Estimates for ideal, clean interfaces

Within estimated r2SCAN+rVV10, VH2(111) on a cubic TaN(100) substrate is found to have a W_sep of 2.3 J/m2.
Within estimated r2SCAN+rVV10, Bi(0001) on a Zr5Si3(10-11) substrate is found to have a W_sep of 1.6 J/m2.
Within estimated r2SCAN+rVV10, WC(10-11) on a Sr3V2O8(01-12) substrate (remark: this method failed a lab check: work of separation) is found to have a W_sep of 1.4 J/m2.
Within estimated r2SCAN+rVV10, C2/m In2Ge2O7(010) on C2/m Zn2V2O7(021) is found to have a W_sep of 0.4 J/m2.
Within estimated r2SCAN+rVV10, AgAlO2(10-10) on an AlSb(110) substrate is found to have a W_sep of 1.3 J/m2.
Within estimated r2SCAN+rVV10, TaS3(10-1) on a Lu2Si2O7(110) substrate (remark: this method failed a lab check: work of separation) is found to have a W_sep of 0.4 J/m2.
Within estimated r2SCAN+rVV10, B-terminated YB2(0001) with a Sr(001) overlayer (remark: this method has passed no lab check, and failed one on pairs that react) is found to have a W_sep of 2.9 J/m2.
Within estimated r2SCAN+rVV10, PdAs2(100) on an AlSb(110) substrate (remark: this method failed a lab check: work of separation) is found to have a W_sep of 1.1 J/m2.
SrO(100) on a NaInSe2(10-14) substrate was studied in estimated r2SCAN+rVV10, where its W_sep equals 0.5 J/m2.
SrSn(010) on a CdTe(110) substrate was studied in estimated r2SCAN+rVV10 (remark: this method failed a lab check: work of separation), where its W_sep equals 0.7 J/m2.
Sr(0001) on a LiZn(100) substrate was studied in estimated r2SCAN+rVV10, where its W_sep equals 1 J/m2.
Within estimated r2SCAN+rVV10, layered boron nitride-type BN(0001) with a Pb(111) overlayer (remark: this method failed its lab check) is found to have a W_sep of 0.3 J/m2.